According to ML-r²SCAN, a Cr₃Ga contact to CdSe (000-1) has an interface energy per unit area of 1.30 J m⁻².
At the ML-r²SCAN level, Mg₁₄ZrCu intermetallic [P-6m2, hexagonal] shows a formation energy per atom of 0.05 eV/atom.
At the ML-HSE06 level, CaCd(CO₃)₂ [R-3, rhombohedral] shows an electronic dielectric constant of 2.79.
At the ML-HSE06 with spin–orbit coupling level, the Hg₀.₀₆₂₅Cd₀.₅Mg₀.₄₃₇₅S₀.₁₂₅Se₀.₇₅Te₀.₁₂₅/InP heterojunction, strained to GaSb (110) (remark: this method failed a lab check) shows a VBO (Hg₀.₀₆₂₅Cd₀.₅Mg₀.₄₃₇₅S₀.₁₂₅Se₀.₇₅Te₀.₁₂₅ − InP) of -0.64 eV.
At the ML-r²SCAN+rVV10 with HSE06 band edges level, LaInO₃ (100) [Pnma] contacted by SrMg (100) [Pm-3m] (remark: this method failed a lab check) shows a Φ_Bn of 0.55 eV.
According to ML-r²SCAN+rVV10, a Sb₂S₃ (100) [Pnma]/GeO₂ (10-10) [P3₁21] junction (remark: this method failed a lab check) has an ideal work of separation (W_sep) of 0.90 J m⁻².
At the ML-r²SCAN+rVV10 level, strontium indium gallium selenide (Sr₂InGaSe₅) [Cmc2₁, orthorhombic] shows a shear modulus G of 22.6 GPa.
According to ML-r²SCAN+rVV10, the (001) surface plane of cesium sodium copper chloride (CsNa₂CuCl₄) [Cmcm, orthorhombic] has a surface formation energy of 0.32 J m⁻².